Surrogate-model predictions

Task: estimate the ML-estimated r2SCAN+rVV10 result for a tetragonal Ta2Ni(211)/hexagonal Ti3SiC2(0001) stack.
Answer: work of separation 5.2 J/m²

Q: What does ML-estimated r2SCAN+rVV10 give for a rhombohedral HgIn(01-12)/tetragonal Li2CN2(101) stack (remark: this method failed a lab check: work of separation)?
A: The work of separation is 0.4 J/m².

Q: What does ML-estimated r2SCAN+rVV10 give for Cmc21 MoP2(010) on Fm-3m Cu(110)?
A: The work of separation is 2.2 J/m².

Task: estimate the ML-estimated r2SCAN+rVV10 result for a cubic TiRe(100)/orthorhombic Cu2ZnSiS4(110) stack (remark: this method failed a lab check: work of separation).
Answer: work of separation 2.2 J/m²

Task: estimate the ML-estimated r2SCAN+rVV10 result for a rhombohedral KErTe2(10-14)/orthorhombic Ca2Ge(100) stack.
Answer: work of separation 0.9 J/m²

Q: What does ML-estimated r2SCAN+rVV10 give for a cubic SrPd2(111)/rhombohedral ZnSnF6(01-12) stack (remark: this method failed a lab check: work of separation)?
A: The work of separation is 2.1 J/m².

Q: What does ML-estimated r2SCAN+rVV10 give for a hexagonal Nb2GaC(0001)/cubic NiSi2(111) stack?
A: The work of separation is 3.9 J/m².

Q: What does ML-estimated r2SCAN+rVV10 give for a cubic Pt(110)/tetragonal Ga2AsP(100) [zincblende (110)] stack (remark: this method failed a lab check: work of separation)?
A: The work of separation is 3.2 J/m².